Surrogate-model predictions

ML-estimated r²SCAN+rVV10 run on indium nitride (0001)A (P63mc) covered by LaGa2(0001) (P6/mmm) (remark: this method failed a lab check: work of separation) finished: work of separation = 2.77 J/m²
ML-estimated r²SCAN+rVV10 run on rhodium(001) bonded to bixbyite-structured yttrium oxide (110) (remark: this method failed a lab check: a work of adhesion's change between two substrates) finished: work of separation = 1.76 J/m²
ML-estimated r²SCAN+rVV10 run on zinc fluoride (100) (P42/mnm) covered by tantalum(110) (Im-3m) (remark: this method failed a lab check: work of separation) finished: work of separation = 2.68 J/m²
ML-estimated r²SCAN+rVV10 run on potassium antimonide (0001) (P63/mmc) covered by ThIr5(0001) (P6/mmm) (remark: this method failed a lab check: work of separation) finished: work of separation = 1.62 J/m²